Calculated results with some random noise added

Compound & System & Functional & Remark & Result \\
\hline
monoclinic HfO2 & Ca_Hf-Zr_Hf complex & approximate HSE06 & the host may rearrange around Ca_Hf–Zr_Hf(0); the host may rearrange around Ca_Hf(0) & neutral complex dissociation energy 0.12 eV \\
wurtzite AlN & nearest-neighbor pair of a N atom at an interstitial site and Ga in place of one Al atom & approximate HSE06 & - & binding energy (positive if they attract) (Fermi level at the conduction band's bottom) 0.15 eV \\